# Machine-learning estimates for known or invented materials (not simulated directly)

1. P21/c Bi2O3(010) on F-43m GaSb(110): ML-r2SCAN+rVV10 (remark: this method failed a lab check) ideal work of separation 0.55 J m-2
2. SrBi₂Ta₂O₉(100) grown on KF(100): ML-r2SCAN+rVV10 (remark: this method failed a lab check) ideal work of separation 0.57 J m-2
3. CaMoO₄(001) grown on monoclinic HfZrO₄(001) [ferroelectric hafnia (100)]: ML-r2SCAN+rVV10 (remark: this method failed a lab check) ideal work of separation 2.18 J m-2
4. YCuS₂(100) grown on SrO(100): ML-r2SCAN+rVV10 (remark: this method failed a lab check) ideal work of separation 0.64 J m-2
5. TaSe₃(001) grown on HfC(100), coincidence cell 2: ML-r2SCAN+rVV10 (remark: this method failed a lab check) ideal work of separation 0.73 J m-2
6. Fm-3m PtSn2(110) on Pm-3m LaAlO3(110): ML-r2SCAN+rVV10 (remark: this method failed a lab check) ideal work of separation 0.73 J m-2
7. Fe(110) grown on YCuO₂(112̄2), coincidence cell 2: ML-r2SCAN+rVV10 (remark: this method failed a lab check) ideal work of separation 1.94 J m-2
8. Hf₅Ge₃(101̄0) grown on MoSe₂(0001): ML-r2SCAN+rVV10 (remark: this method failed a lab check) ideal work of separation 1.55 J m-2
9. V(110) grown on SrTiO₃(100): ML-r2SCAN+rVV10 (remark: this method failed a lab check) ideal work of separation 2.98 J m-2
10. cubic CdSe(111)A grown on AgGaTe₂(101): ML-r2SCAN+rVV10 (remark: this method failed a lab check) ideal work of separation 0.65 J m-2
11. trigonal La₂O₃(0001) grown on CuAu₃(111): ML-r2SCAN+rVV10 (remark: this method failed a lab check) ideal work of separation 1.01 J m-2
12. Al(111) grown on LaOF(001), coincidence cell 2: ML-r2SCAN+rVV10 (remark: this method failed a lab check) ideal work of separation 0.79 J m-2
13. Au(111) grown on YIr₂(110): ML-r2SCAN+rVV10 (remark: this method failed a lab check) ideal work of separation 3.25 J m-2
14. CoAl(110) grown on TiAlN₂(001) [rock salt (100)]: ML-r2SCAN+rVV10 (remark: this method failed a lab check) ideal work of separation 2.79 J m-2
15. TiRu(100) grown on TiH₂(112), coincidence cell 2: ML-r2SCAN+rVV10 (remark: this method failed a lab check) ideal work of separation 4.25 J m-2
16. I4/mmm WSi2(101) on P41212 SiO2(100): ML-r2SCAN+rVV10 (remark: this method failed a lab check) ideal work of separation 2.29 J m-2
17. LuTaO₄(010) grown on InP(111)B: ML-r2SCAN+rVV10 (remark: this method failed a lab check) ideal work of separation 0.63 J m-2
18. CsICl₂(101̄1) grown on rhombohedral Al₂O₃(011̄2): ML-r2SCAN+rVV10 (remark: this method failed a lab check) ideal work of separation 0.51 J m-2
19. Ge₂Sb₂Te₅(0001) grown on ThP(100), coincidence cell 2: ML-r2SCAN+rVV10 (remark: this method failed a lab check) ideal work of separation 0.85 J m-2
20. MgTa₂O₆(100) grown on rhombohedral Al₂O₃(011̄2): ML-r2SCAN+rVV10 (remark: this method failed a lab check) ideal work of separation 1.79 J m-2
21. TiO₂(100) [P4₂/mnm] grown on ZrSe₃(001): ML-r2SCAN+rVV10 (remark: this method failed a lab check) ideal work of separation 0.25 J m-2
22. R-3m SrCN2(01-12) on R-3m RbNdSe2(10-14): ML-r2SCAN+rVV10 (remark: this method failed a lab check) ideal work of separation 0.56 J m-2
23. LaTe(100) grown on SrF₂(111): ML-r2SCAN+rVV10 (remark: this method failed a lab check) ideal work of separation 0.46 J m-2
24. SiC(100) [F4̄3m] grown on Ba₃MgNb₂O₉(112̄0): ML-r2SCAN+rVV10 (remark: this method failed a lab check) ideal work of separation 2.48 J m-2